Approximate values: calculated results with some random noise added.

When C on O's site next to N on O's site in monoclinic ZrO2 (P21/c) (remark: a level of C_O–N_O may be missing) is treated with approximate DFT-HSE06, the metastable transition level below conduction band (+5/+4) is 1.8 eV.
Going by approximate DFT-r2SCAN, the unrelaxed work of separation for the Hf₃Sn/a-Al₂O₃ interface (remark: a learned potential made the glass) should be about 1.73 J/m².
For a system consisting of In₀.₂₅Ga₀.₇₅As on GaAs(001) with F incorporated interstitially at the interface (1.56×10¹⁴ cm⁻²), the approximate DFT-HSE06 segregation energy (from the interior of In0.25Ga0.75As) is 0.06 eV.
Modelling Rh3Sn on amorphous SiO2 (remark: a learned potential made the glass) with approximate DFT-r2SCAN, one finds that the unrelaxed work of separation is 0.69 J/m².
Evaluating the hole barrier for Ir on amorphous SiO2 (remark: a learned potential made the glass; doubtful) with approximate r2SCAN with HSE06 band edges gives 4.51 eV.
